Ba4HfBiO8 (C2/m) was studied in ML-r²SCAN (remark: without LO-TO splitting), where its ω_max(Γ) equals 663 cm^-1.
Within ML-r2SCAN+rVV10, Pb(001) on Zr-ended Zr2SnC(0001) (211 MAX structure) (remark: this method failed a lab check) is found to have a work of separation of 2.57 J/m2.
Within ML-r2SCAN on a learned potential's paths, N diffusing interstitially in Mo2N3 (Pnma, no. 62) (path: the easiest) is found to have a migration barrier of 1.30 eV.
Y6RhZn2 (P4/mmm) was studied in ML-r²SCAN, where its shear modulus G equals 29.2 GPa.